Ru2NiGe in Fm-3m, (111) surface
functional: ML-r²SCAN
work function: 4.79 eV

LaAuO2 in Immm
functional: ML-r2SCAN+U
enthalpy of formation: -2.37 eV atom⁻¹

LaPtZnSi in Cmcm
functional: ML-GGA-PBEsol
estimated energy band gap: 0.00 eV

Ta2Se/ML WS2 junction
functional: ML-r2SCAN+rVV10 with HSE06 band edges
remark: this method failed a lab check
n-type Schottky barrier: 0.25 eV